# A fitted model's guesses for possibly hypothetical materials (not calculations)

We ran ML-r2SCAN meta-GGA on PdSb3 [Im-3] and found that its shear modulus G is 30 GPa.
We ran ML-HSE06 + SOC on the InxGa1−xN (x = 0.25)/InxAl1−xN (x = 0.0625) heterojunction on a (0001) AlN substrate (remark: this method failed a lab check) and found that its ΔE_c (In0.0625Al0.9375N relative to In0.25Ga0.75N) is 1.7 eV.
We ran ML-r2SCAN meta-GGA on Ge as a dilute alloying solute in Nb (columbium) and found that its solution energy E_sol (elemental solute reference) is -1.0 eV.
We ran ML-r2SCAN+rVV10 on the V–P exchange defect in V15GeP64 [C2, no. 5] (charge: 0) and found that its formation energy of a close antisite pair is 2.7 eV.
When the a-SiO2/a-HfO2 interface with La–P oxide interlayer (cation ratio 75:25) is calculated with ML-r2SCAN meta-GGA (remark: a learned potential made the glass; this method failed a lab check; the HfO2 is largely crystalline), the change in threshold voltage is -0.56 V.
When TiW(110) [Fd-3m] [bcc (110)] grown on HfIr3(110) [Pm-3m] is calculated with ML-r2SCAN+rVV10 (remark: this method failed a lab check), the interface separation energy is 6.3 J m⁻².
We ran ML-r2SCAN+rVV10 on non-crystalline Te79P21 (remark: a learned potential made the glass) and found that its density is 5.3 g/cm3.
We ran ML-HSE06 hybrid DFT on TiAg2K2S4 [C222, no. 21] and found that its predicted band gap is 2.5 eV.